{"formula": "melt-quenched amorphous Si0.65Ti0.35O1.714N0.19", "xc": "an ML model of a learned potential", "density [g/cm³]": 2.77}
{"formula": "amorphous Se45La28Y27 oxide", "xc": "an ML model of a learned potential", "density [g/cm³]": 4.82}